# Estimates from a network trained on simulations (not first-principles results)

Crystal  Space group  Case  Method  Remark  Result
amorphous SiO2/HfO2 gate stack with 75% Dy–25% Na oxide dipole layer  -  -  ML-r²SCAN  a learned potential made the glass; this method failed a lab check; the HfO2 is largely crystalline  V_th shift -0.805 V
tritin octafluoride (Sn3F8)  P21/c, no. 14  -  ML-r²SCAN+rVV10  -  effective mass of electrons 1.14 m0
monolayer GaTe on CoSi2(111)  -  -  ML-r²SCAN+rVV10 with HSE06 band edges  this method failed a lab check  Φ_Bn 1.27 eV
Li4US5(310) surface  I4/m, no. 87  -  ML-r²SCAN+rVV10  -  surface energy γ 0.48 J/m²
Hf3Si2 on top of ZnO(000-1)  -  -  ML-r²SCAN  -  γ_int -3.36 J/m²
Tc7O10(NO)F9  P3c1, no. 158  -  ML-HSE  -  predicted band gap E_g 0.49 eV
BaCuZn2Ag  I4mm  -  ML-r²SCAN  -  predicted band gap E_g 0.00 eV
LaxBi1−xInO3 (x = 0.5)/BaHfxSn1−xO3 (x = 0.5) heterojunction on SrZrO3(001)  -  -  an ML model of a dielectric-dependent hybrid + spin-orbit coupling  this method failed a lab check  valence band offset of La0.5Bi0.5InO3 with respect to BaHf0.5Sn0.5O3 1.07 eV
B–Zn–In–Nb–O glass (33 at.% B, 2.8 at.% Zn, 2 at.% In, 2 at.% Nb and 60.2 at.% O)  -  -  ML-r²SCAN  a learned potential made the glass  static k value 5.07
Sc6Pt4C8As  P2/m  -  ML-r²SCAN  -  K_0 166 GPa
P4mm PbTiO3(100) on Imm2 SrSi6N8(100)  -  -  ML-r²SCAN+rVV10  this method failed a lab check  ideal work of separation (W_sep) 2.36 J/m²
gadolinium trichloride (GdCl3)  P63/m, no. 176  -  ML-r²SCAN and r²SCAN+rVV10  -  ε_∞ 3.66
C6H16Ag2Br4N2  P21/c  -  ML-r²SCAN+rVV10  -  K_0 18.0 GPa
Ta2Se3(10-1) [P21/m] with a Tc(10-10) [P63/mmc] overlayer  -  -  ML-r²SCAN+rVV10  this method failed a lab check  ideal work of separation (W_sep) 1.84 J/m²
RhNiZn2  Cm  -  ML-r²SCAN  -  K_0 177 GPa
Tb3ScO6  R-3, no. 148  substitutional Sm impurity at the Tb site, defect formation energy minimized over growth conditions  ML-r²SCAN with HSE06 band edges  further charges may be stable  energy of defect formation with the Fermi level at the gap centre 0.09 eV